compound & space group & theory & remark & estimated band gap [eV] \\
\hline
Li2PtSb & F-43m & ML-hybrid DFT (HSE06) & - & 0.00 \\
Al5BO5 & R3 & ML-DD-r²SCANH & - & 5.07 \\
Sr$_2$ZnCoO$_2$S$_2$ & P3m1, No. 156 & ML-hybrid DFT (HSE06) & - & 3.50 \\
Ta$_2$O$_2$(SeO$_4$)$_3$ & Pna2$_1$, No. 33 & ML-hybrid DFT (HSE06) & - & 4.99 \\
BaLa$_2$IrO$_6$(O$_2$) & P2/m, No. 10 & ML-hybrid DFT (HSE06) & - & 1.57 \\
SiTeS4 & P-1 & ML-GW (G0W0 from r²SCAN) & - & 2.82 \\
MgAl2SiC3 & Pmmn & ML-hybrid DFT (HSE06) & - & 2.46 \\
Rb$_4$CuMg$_3$F$_{12}$ & Im$\bar{3}$m, No. 229 & ML-hybrid DFT (HSE06) & - & 4.22 \\
CeSc$_3$FeSO$_7$ & R$\bar{3}$, No. 148 & ML-GW (G0W0 from r²SCAN) & - & 1.70 \\
CuCdBeAlS4 & I-4 & ML-hybrid DFT (HSE06) & - & 3.15 \\
Ca$_5$As$_3$F & I4/mcm, No. 140 & ML-hybrid DFT (HSE06) & - & 1.48 \\
Sr$_2$Al$_2$TiSiO$_6$(BiO$_3$)$_2$ & P$\bar{3}$, No. 147 & ML-hybrid DFT (HSE06) & - & 4.29 \\
NaBa$_4$B$_3$N$_6$ & Im$\bar{3}$m, No. 229 & ML-GW (G0W0 from r²SCAN) & - & 3.78 \\
Y$_4$BiTeSe$_2$ & P2/m, No. 10 & ML-hybrid DFT (HSE06) & - & 0.00 \\
ZrMo$_6$Se$_8$ & P1, No. 1 & ML-hybrid DFT (HSE06) & - & 0.76 \\
Y2Po2Se7 & Fd-3m & ML-hybrid DFT (HSE06) & - & 1.20 \\
C14H12CoN4O5 & P-1 & ML-hybrid DFT (HSE06) & - & 3.41 \\
monoclinic Pr$_2$SiO$_4$Te & - & ML-hybrid DFT (HSE06) & 4f levels left out & 2.79 \\
Zr$_2$Cr$_4$Ga$_3$N$_3$ & C2/c, No. 15 & ML-hybrid DFT (HSE06) & - & 0.00 \\
Ra$_4$TiRu$_3$O$_{12}$ & R$\bar{3}$m, No. 166 & ML-hybrid DFT (HSE06) & - & 1.37 \\
Y2GeO5 & C2/c & an ML model of an optimally tuned hybrid with spin-orbit coupling & - & 6.99 \\
MgIrCl$_6$ & C2/m, No. 12 & ML-hybrid DFT (HSE06) & - & 1.10 \\
La$_2$YGaO$_6$ & P2$_1$/c, No. 14 & ML-hybrid DFT (HSE06) & - & 6.31 \\
WN$_2$ & P$\bar{6}$m2, No. 187 & ML-GW (G0W0 from r²SCAN) & - & 1.50 \\